Neural-network predictions for possibly hypothetical materials (not first-principles results):

orthorhombic K2Hf2CdGe2S10 (Ibam) by ML-DFT-HSE06 → predicted Eg 2.75 eV
tetragonal Sc2CdSn2 (P4/mbm) by ML-DFT-HSE06 → predicted Eg 0.00 eV
Ac2Ti3O9 (P-3m1) by ML-GW (G0W0 from r2SCAN) → predicted Eg 3.74 eV
tetragonal BaLa2O2 (I4/mmm) by ML-DFT-HSE06 → predicted Eg 0.00 eV
rhombohedral CoIn2Se4 (R-3m) by ML-DFT-HSE06 → predicted Eg 1.27 eV
monoclinic PbHgRb2F4 (C2/m) by ML-DFT-HSE06 → predicted Eg 3.21 eV
orthorhombic K2PdSe2 (Immm) by ML-DFT-HSE06 → predicted Eg 1.73 eV
tetragonal Zn5GeTe9Pb6 (I422) by ML-DFT-HSE06 → predicted Eg 1.07 eV
trigonal Cs3Sc(PO4)2 (P-3m1) by an ML model of an optimally tuned hybrid with spin-orbit coupling → predicted Eg 7.84 eV
HgCdTe2 (P3m1) by ML-DFT-HSE06 → predicted Eg 0.57 eV
Ag2SnSe3 (Cmc21) by ML-DFT-HSE06 → predicted Eg 0.68 eV
rhombohedral Sb2OSe2 (R3m) by ML-DFT-HSE06 → predicted Eg 0.83 eV
orthorhombic CeYTe3 (Pnma) by ML-DFT-HSE06 → predicted Eg 0.93 eV
orthorhombic Sc3AgN (Imma) by ML-DFT-HSE06 → predicted Eg 0.00 eV
monoclinic ordered Na1.75Li0.25P3HO9 (Cc) by ML-DFT-HSE06 → predicted Eg 7.36 eV
monoclinic C19H18FNO (P21) by ML-DFT-HSE06 → predicted Eg 4.21 eV
orthorhombic AgNiFeSnO5 (Cmc21) by ML-DFT-HSE06 → predicted Eg 2.33 eV
triclinic C22H28Br2AgO10 (P-1) by ML-DFT-HSE06 → predicted Eg 2.55 eV
tetragonal GaCa3N3 (P4/mmm) by ML-DFT-HSE06 → predicted Eg 0.73 eV
BaAg9Au3 (R-3m) by ML-DFT-HSE06 → predicted Eg 0.00 eV
monoclinic BiTeSe3 (P21/m) by ML-DFT-HSE06 → predicted Eg 0.00 eV
bodieite (Bi2(SO4)(TeO3)2) by an ML model of an optimally tuned hybrid with spin-orbit coupling → predicted Eg 5.40 eV
monoclinic AgFeRhF6 (C2/c) by ML-DFT-HSE06 → predicted Eg 2.61 eV
tetragonal BaCo2F8 (I422) by ML-DFT-HSE06 → predicted Eg 4.25 eV
rhombohedral CsF3 (R-3m) by ML-DFT-HSE06 → predicted Eg 4.25 eV
rhombohedral LiMgScTeO6 (R3) by ML-GW (G0W0 from r2SCAN) → predicted Eg 6.19 eV
monoclinic Li3Zn(CO3)(PO4) (P21) by ML-DFT-HSE06 → predicted Eg 6.54 eV
Sr2LuWO6 (P21/c) by ML-DFT-HSE06 → predicted Eg 1.03 eV
Sn2WO6 (Pbcn) by ML-DFT-HSE06 → predicted Eg 1.86 eV
LiTlF4 (I41/a) by an ML model of an optimally tuned hybrid with spin-orbit coupling → predicted Eg 6.66 eV
monoclinic U4Tl7RhSe7O31 (P21/c) by ML-DFT-HSE06 → predicted Eg 3.05 eV
K2PbSi2O7 (P21/m) by ML-DFT-HSE06 → predicted Eg 3.38 eV